Gd$_{12}$Al$_{12}$O$_{35}$ (No. 6) / ML-r²SCAN / heat capacity per unit mass at constant volume and 298 K 0.39 J g⁻¹ K⁻¹
Ag$_{3}$NbPo$_{3}$S (No. 160) / ML-r²SCAN+rVV10 / heat capacity per unit mass at constant volume and 298 K 0.18 J g⁻¹ K⁻¹
CaMo$_{2}$O$_{6}$ (No. 12) / ML-r²SCAN+U / heat capacity per unit mass at constant volume and 298 K 0.51 J g⁻¹ K⁻¹
Ca$_{2}$ZrO$_{4}$ (No. 61) / ML-r²SCAN / heat capacity per unit mass at constant volume and 298 K 0.60 J g⁻¹ K⁻¹
Lu$_{2}$ZrO$_{5}$ (No. 36) / ML-r²SCAN / heat capacity per unit mass at constant volume and 298 K 0.31 J g⁻¹ K⁻¹
Ca$_{2}$YTaO$_{6}$ (No. 11) / ML-r²SCAN+U / heat capacity per unit mass at constant volume and 298 K 0.45 J g⁻¹ K⁻¹
CdInAsTe (No. 31) / ML-r²SCAN+rVV10 / heat capacity per unit mass at constant volume and 298 K 0.22 J g⁻¹ K⁻¹
Zr$_{6}$VCuTeO$_{8}$ (No. 164) / ML-r²SCAN / heat capacity per unit mass at constant volume and 298 K 0.38 J g⁻¹ K⁻¹